# Machine-learning estimates

ML-r²SCAN and r²SCAN+rVV10 predicts that ordered Mg0.5Zn0.5Te0.75S0.25 in C2 has a static dielectric constant of 8.6.
ML-RPBE predicts that the (001) surface of Ba3MgTl in Cmcm has an adsorption energy of Cl by RPBE of -2.75 eV.
ML-r²SCAN+rVV10 with HSE06 band edges predicts that Pd (111) on top of MgF2 (101) (rutile type) has an electron barrier of 3.94 eV.
ML-r²SCAN+rVV10 predicts that BL La2Se (remark: this method failed a lab check) has a work of separation of 0.369 J/m².
ML-r²SCAN+rVV10 predicts that MgAl2Te4 in I-4 (remark: without LO-TO splitting) has a highest zone-center phonon of 335 cm⁻¹.
ML-r²SCAN+rVV10 gives Hf (0001) on top of YVO4 (100) (zircon type) (remark: this method failed a lab check) a work of separation of 2.22 J/m².
ML-r²SCAN+rVV10 gives amorphous gallium-selenium-sulfur (6 at.% Ga, 30 at.% Se and 64 at.% S) (remark: a learned potential made the glass) a Young's modulus of 11.6 GPa.
ML-DFT-r2SCAN gives the (10-11) surface of Al3Y in P63/mmc a surface energy of 1.34 J/m².